W2InNiSe8 in Pnnm; ML-DFT-r2SCAN; average acoustic velocity: 1.84 km s⁻¹
RbCuAlP2O8 in P21/c; ML-DFT-r2SCAN; Young modulus: 96 GPa
CoLaS3 in Pna21; ML-DFT-r2SCAN; ωLO,max: 374 1/cm
ZnCa2C2OS6 in P-421m; ML-r²SCAN + spin-orbit coupling; spin-orbit-induced spin splitting in the valence band: 0.01 meV
ordered Hg0.25Zn0.75Se in Pmn21, zinc antisite on the mercury site, at the chemical potential limit most favorable to the defect; ML-r²SCAN+rVV10 with HSE06 band edges (remark: further charges may be stable); formation energy in the -1 charge state with the Fermi level at the valence band maximum: 2.57 eV
TeO3 (tellurium(VI) oxide) in P63cm; ML-DFT-r2SCAN; electron effective mass for density of states calculations: 0.41 mₑ
RaMoO4 in I41/amd, (110)-oriented surface; ML-DFT-r2SCAN; filled surface-state position with respect to the VB maximum: 0.325 eV
Rh4CaSi3O13 in P63; ML-DFT-r2SCAN; Young modulus: 209 GPa
Mg2Sr2Zn in Cmcm; ML-DFT-r2SCAN; imaginary part of the interband dielectric function at 1 eV: 26.1
MgZn3Fe2SnSb2Pd10 in P-3m1; ML-DFT-r2SCAN; lowest plasmon energy: 13.8 eV
Cu2Cd3O7 in I4/mmm; ML-DFT-r2SCAN; elastic constant C66: 55.5 GPa
CaZn2Ga8Ag5Ir in C2; ML-DFT-r2SCAN; T_vis of a 10 nm film: 18.7 %